In place of calculations or measurements, all entries below give a machine-learned model's estimate of what the named method would yield. Some random noise has been added.

The estimated HSE06 number for the pair binding energy (energy of the isolated neutral defects minus that of the neutral pair) of the first-neighbour pair formed by a vacancy on the Si sublattice and interstitial Pt in zircon, ZrSiO4 is 11.0 eV.
For a single Pt interstitial next to Mo occupying one Zn site in ZnO (P63mc), we find the estimated HSE06 binding energy (energy released when two neutral defects form a neutral pair) to be about 1.5 eV.
Density functional theory with estimated HSE06 puts the neutral-pair binding energy (positive when the pair is more stable than its separate neutral parts) for Si at a site normally held by W and the N_Se substitutional defect on neighbouring sites in monolayer WSe2 at 0.65 eV.
Going by estimated HSE06, the pair dissociation energy (energy needed to split the neutral pair into isolated neutral defects) for Bi at a site normally held by S next to substitutional Co on the Mo site in monolayer MoS2 should be about 1.6 eV.
Q: What is the estimated HSE06 pair binding energy (energy of the isolated neutral defects minus that of the neutral pair) for substitutional Co on the C site immediately neighbouring the Cr_i defect in C (Fd-3m)? A: about 4.13 eV.
The short answer is that the estimated HSE06 defect-defect binding energy for the nearest-neighbour configuration of the Te_C substitutional defect and Zr at a site normally held by C in diamond (remark: all defects neutral) is 1.2 eV.
If you need the neutral-pair binding energy for the nearest-neighbour configuration of a single W interstitial and the Mo_i defect in HfSiO4 (I41/amd), estimated HSE06 gives 1.9 eV.
With the estimated HSE06 functional, the binding energy (neutral pair relative to its separate neutral parts, positive if bound) for the Cr_Zr substitutional defect next to the Pt-on-Zr substitution in ZrO2 (P21/c) works out to 0.8 eV.
Estimated HSE06 neutral-pair binding energy (positive when the pair is more stable than its separate neutral parts) for the 1NN complex of substitutional Na on the La site with the F interstitial in La2O3 (P-3m1): 0.9 eV.
The estimated HSE06 value of the pair binding strength (energy by which the neutral pair lies below its separate neutral constituents) for a pair of adjacent defects in La2O3 (P-3m1) comprising an interstitial Ti atom and Mg at a site normally held by La is 5.2 eV.
Result for the P_N substitutional defect adjacent to Ba at a site normally held by Al in wurtzite AlN, estimated HSE06 level, binding energy (energy released when two neutral defects form a neutral pair): about 0.3 eV.
If you need the binding energy (cost of moving the two defects far apart, all species neutral) for the nearest-neighbour pair of one Nb atom in place of a host Sc atom and a single Cu interstitial in Sc2O3, estimated HSE06 gives -0.1 eV.
For Mn occupying one C site adjacent to a single Zr interstitial in diamond, estimated HSE06 gives the pair binding strength (energy by which the neutral pair lies below its separate neutral constituents) as 8.0 eV.
The pairwise binding energy that estimated HSE06 assigns to InGaAs2 containing substitutional Zr on the In site and Cr occupying one In site as nearest neighbours (remark: all defects neutral) is about 0.4 eV.
Checked the estimated HSE06 neutral-pair binding energy for the 1NN complex of an extra Cr atom between lattice sites with P on the Mg sublattice in MgO and got about 6.95 eV.
What does estimated HSE06 give for the association energy (energy released on pairing, with all species neutral) of rutile TiO2 with a single Re atom replacing Ti sitting right next to substitutional S on the O site? 1.00 eV.
